ML-r2SCAN+rVV10 predicts that monoclinic Ba3SrIr (Cc) has a ΔEf of -0.15 eV/atom.